Surrogate-model predictions

monoclinic Ga₂O₃, K dopant on a Ga site adjacent to the F interstitial (K_{Ga}–Fᵢ) by surrogate HSE -> binding energy (positive if they attract) (K_Ga(-2) + F_i(-1) → K_Ga–F_i(-3)) 0.11 eV
HfZrO₄ [Pc], Ta dopant on a Hf site adjacent to a Zr-on-Hf antisite defect (Ta_{Hf}–Zr_{Hf}), ordered alloy structure by estimated HSE -> binding energy (positive if they attract) (Fermi level at the host's own trapped hole's level) 0.03 eV
GaN, Se dopant on a N site adjacent to the F interstitial (Se_{N}–Fᵢ) by ML-estimated HSE -> binding energy (positive if they attract) (Fermi level at the conduction band's bottom) 0.66 eV
alpha-Al₂O₃ [R3̄c], Zr dopant on an Al site adjacent to the F interstitial (Zr_{Al}–Fᵢ) by estimated HSE -> binding energy (positive if they attract) (Fermi level at the conduction band's bottom) 0.41 eV